Compound  Method  Potential step due to the interface dipole [eV]
cubic Li$_2$Te(111) on a cubic GaAs(110) substrate  ML-r²SCAN+rVV10  -0.80
cubic ScN(100) on a zircon-type NbBO$_4$(100) substrate  ML-r²SCAN+rVV10  -1.45
bcc Mo(110) on a rhombohedral RbDyO$_2$(10-14) substrate  ML-r²SCAN+rVV10  3.61
orthorhombic AlGaN$_2$(010) [wurtzite (10-10)] on a tetragonal BaO$_2$(001) substrate  ML-r²SCAN+rVV10  1.49
orthorhombic CsCuO(100) on an α-BaCu$_2$S$_2$(100) substrate, lattice match 2  ML-r²SCAN+rVV10  -1.76
hexagonal TaB$_2$(0001) on a tetragonal Ba$_2$ZrO$_4$(110) substrate  ML-r²SCAN+rVV10  2.65
P-4m2 HgCdTe2(100) [zincblende (110)] on I4/mmm Ba2ZnN2(110)  ML-r²SCAN+rVV10  1.93
tetragonal Mo$_2$B(211) on an orthorhombic SrZrO$_3$(001) substrate  ML-r²SCAN+rVV10  1.69
F-43m BN(110) on R-3m B6As(0001)  ML-r²SCAN+rVV10  -0.07
Pca21 ZrO2(100) on P4/nmm ThOS(001)  ML-r²SCAN+rVV10  -0.04
R-3 Pd20Te7(01-12) on Fm-3m Rb2Se(110), fit 2  ML-r²SCAN+rVV10  2.25
I-42d CuBS2(101) on Fd-3m ZnGa2O4(100)  ML-r²SCAN+rVV10  -0.45